Surrogate-model predictions

cubic Sc2O3 (Ia-3), nearest-neighbor pair of Mg in place of one Sc atom and C replacing an O atom
functional: ML-HSE06
defect-pair binding energy for C_O(+2) + Mg_Sc(-1) → C_O–Mg_Sc(+1): 1.24 eV

Hf0.5Zr0.5O2 in hafnia's polar orthorhombic form, with Hf and Zr in alternate (001) planes, Y substituting for Zr in the first coordination shell of one Sc atom in place of a host Hf atom
functional: ML-estimated HSE06
binding energy associated with Sc_Hf(+1) + Y_Zr(0) → Sc_Hf–Y_Zr(+1): 0.93 eV

wurtzite BeO (P63mc), Cl interstitial adjacent to a single Ge atom replacing Be
functional: ML-HSE06
pair binding energy for a Fermi level at the conduction band's bottom: 0.5 eV

m-HfO2, complex of yttrium substituting for hafnium and a V_Hf vacancy
functional: surrogate HSE06
binding energy associated with Y_Hf(-1) + v_Hf(-4) → Y_Hf–v_Hf(-5): -0.62 eV

cubic Y2O3, Sr_Y-V_Y pair
functional: ML-estimated HSE06
pair binding energy for a Fermi level at mid-gap: -0.69 eV

zinc-blende GaSb (F-43m), Ga on Sb's site next to Ti on Ga's site
functional: ML-estimated HSE06
complex binding energy, Ga_Sb(-2) + Ti_Ga(+1) → Ga_Sb–Ti_Ga(-1): 0.76 eV

zinc-blende InP (F-43m), Sr on the In sublattice paired with B occupying one In site at nearest-neighbour distance
functional: ML-estimated HSE06
binding energy of the neutral pair: 0.34 eV

β-Si3N4, V_N-V_N complex
functional: ML-estimated HSE06
binding energy (attraction positive) for v_N(-1) + v_N(-1) → v_N–v_N(-2): 0.9 eV

β-Ga2O3, Si at a site normally held by Ga as a nearest neighbour of one Br atom in place of a host O atom
functional: surrogate HSE06
reaction energy gain for Br_O(+1) + Si_Ga(+1) → Br_O–Si_Ga(+2): -0.95 eV

BN (F-43m), complex of Si substituting for B and a Zr_B substitution
functional: ML-estimated HSE06
binding energy (positive if they attract) (Si_B(+1) + Zr_B(-1) → Si_B–Zr_B(0)): 1.35 eV

MgO (Fm-3m), nearest-neighbor pair of Y at a Mg site and a Se_O substitution
functional: surrogate HSE06
binding energy for E_F pinned at the valence band's top: -1.01 eV

InGaZnO4 (P2/m), one Ga atom in an interstitial position adjacent to the La-on-Zn substitution, an ordered alloy
functional: estimated HSE06
binding energy of the complex formed via La_Zn(+1) + Ga_i(+1) + e⁻ → La_Zn–Ga_i(+1): -0.17 eV

alpha-quartz SiO2 (P3221), O vacancy paired with interstitial H
functional: estimated HSE06
E_B (neutral): 1.08 eV

α-Al2O3, Ta on Al's site next to a vacancy of O
functional: ML-estimated HSE06
binding energy (positive if they attract) (between neutral defects): 1.8 eV

zinc-blende GaAs, Mo on Ga's site next to Te on As's site
functional: ML-estimated HSE06
binding energy (positive if they attract) (Mo_Ga(-1) + Te_As(+1) → Mo_Ga–Te_As(0)): 0.68 eV

bixbyite In2O3 (Ia-3), Y on In's site next to interstitial Cr
functional: surrogate HSE06
neutral binding energy: 0.1 eV